{"compound": "BaMn(PO4)2", "space_group": "C2/m", "method": "ML-r2SCAN+U", "minimum lattice thermal conductivity [W m-1 K-1]": 1.33}
{"compound": "LiMgNiSn₃", "space_group": "P3m1", "method": "ML-hybrid DFT (HSE06)", "average volume per atom [Å^3/atom]": 20.5}
{"compound": "C₁₃H₁₆FNO", "space_group": "P2₁", "method": "ML-r2SCAN+rVV10", "energy offset between the first and second valence bands [eV]": 0.001}
{"compound": "YI₂", "space_group": "P6₃/mmc", "method": "ML-DFT (r2SCAN)", "total density of states (TDOS) at EF [per eV per atom]": 0.358}